# A fitted model's guesses for materials that may not exist (not first-principles results)

[ML-r2SCAN with hybrid band edges] amorphous In₀.₉Ga₀.₁O₁.₅ in contact with GaN (remark: a learned potential made the glass; this method failed a lab check): CBO (In₀.₉Ga₀.₁O₁.₅ − GaN) = -1.54 eV
[ML-r2SCAN with hybrid band edges] amorphous Sc0.9Al0.1O1.5 on InGaAs2 (remark: a learned potential made the glass; this method failed a lab check): CBO (Sc₀.₉Al₀.₁O₁.₅ − InGaAs₂) = 2.85 eV
[ML-r2SCAN with hybrid band edges] amorphous ScBO₃ in contact with GaN (remark: a learned potential made the glass; this method failed a lab check): CBO (ScBO₃ − GaN) = 2.89 eV
[ML-r2SCAN with hybrid band edges] amorphous Si₀.₇Sc₀.₃O₁.₈₅ in contact with Si (remark: a learned potential made the glass; this method failed a lab check): CBO (Si₀.₇Sc₀.₃O₁.₈₅ − Si) = 2.45 eV
[ML-r2SCAN with hybrid band edges] amorphous Ta₀.₆Si₀.₄O₂.₃ in contact with Ge (remark: a learned potential made the glass; this method failed a lab check): CBO (Ta₀.₆Si₀.₄O₂.₃ − Ge) = 2.01 eV
[ML-r2SCAN with hybrid band edges] amorphous BaZrO₃ in contact with monolayer WSe₂ (remark: a learned potential made the glass; this method failed a lab check): CBO (BaZrO₃ − WSe₂) = 2.80 eV
[ML-r2SCAN with hybrid band edges] amorphous Ga₀.₇Zr₀.₃O₁.₆₅ in contact with 4H-SiC (remark: a learned potential made the glass; this method failed a lab check): CBO (Ga₀.₇Zr₀.₃O₁.₆₅ − 4H-SiC) = -0.29 eV
[ML-r2SCAN with hybrid band edges] amorphous InBO3 on GaN (remark: a learned potential made the glass; this method failed a lab check): CBO (InBO₃ − GaN) = 0.13 eV
[ML-r2SCAN with hybrid band edges] amorphous Al₀.₅Hf₀.₅O₁.₀₇N₀.₄₆ in contact with Si (remark: a learned potential made the glass; this method failed a lab check): CBO (Al₀.₅Hf₀.₅O₁.₀₇N₀.₄₆ − Si) = 1.11 eV
[ML-r2SCAN with hybrid band edges] amorphous Sc₀.₈B₀.₂O₀.₆N₀.₆ in contact with GaN (remark: a learned potential made the glass; this method failed a lab check): CBO (Sc₀.₈B₀.₂O₀.₆N₀.₆ − GaN) = 1.13 eV
[ML-r2SCAN with hybrid band edges] amorphous SiₓTi₁₋ₓTe₂ (x = 0.8) in contact with GaN (remark: a learned potential made the glass; this method failed a lab check): CBO (Si₀.₈Ti₀.₂Te₂ − GaN) = 1.12 eV
[ML-r2SCAN with hybrid band edges] amorphous Al₀.₅Y₀.₅O₁.₀₉N₀.₂₇ in contact with GaP (remark: a learned potential made the glass; this method failed a lab check): CBO (Al₀.₅Y₀.₅O₁.₀₉N₀.₂₇ − GaP) = 1.27 eV